# Approximate values from a learned model for real and hypothetical materials (not calculations)

ML-r2SCAN gives Mg2 Sc3 Sn4 (space group C2/m, #12) a universal anisotropy index of 0.9.
ML-r2SCAN gives Sn2YRh4Ge (space group P4/mmm) a universal anisotropy index of 0.6.
ML-r2SCAN predicts that Be1 C1 Sc2 Si2 Zr1 (space group Cm, #8) has a universal anisotropy index of 0.25.
ML-r2SCAN predicts that Ag1 Ho1 S2 (space group R-3m, #166) has a universal anisotropy index of 10.
ML-r2SCAN predicts that Ga1 Ni2 Pt6 (space group P42/mnm, #136) has a universal anisotropy index of 0.4.
ML-r2SCAN+U predicts that CaCr6P12Pt6O48 (space group Pm) has a universal anisotropy index of 0.6.
ML-r2SCAN predicts that Ba2 La1 Rh9 (space group R-3m, #166) has a universal anisotropy index of 0.5.
ML-r2SCAN+rVV10 gives V2Te3 (space group C2/m) a universal anisotropy index of 0.9.
ML-r2SCAN predicts that Al16 Ir1 Pd7 Sc8 Zn1 (space group P3m1, #156) has a universal anisotropy index of 0.28.
ML-r2SCAN gives Al7 In1 O12 (space group P-1, #2) a universal anisotropy index of 0.22.
ML-r2SCAN predicts that Ca1 Li1 O9 P3 (space group P-1, #2) has a universal anisotropy index of 1.0.
ML-r2SCAN+rVV10 predicts that In1 Sm1 Sr2 Te5 (space group Cmc21, #36) has a universal anisotropy index of 0.6.
ML-r2SCAN+U predicts that Co2 Cr3 Cu12 Nb3 O48 (space group I-4, #82) has a universal anisotropy index of 0.8.
ML-r2SCAN+rVV10 gives As1 Sb3 Te6 (space group Pmc21, #26) a universal anisotropy index of 2.4.
ML-r2SCAN predicts that B7 Cr1 Pa3 (space group Cmcm, #63) has a universal anisotropy index of 0.08.
ML-r2SCAN predicts that Hf2 O7 Ra3 (space group I4/mmm, #139) has a universal anisotropy index of 0.22.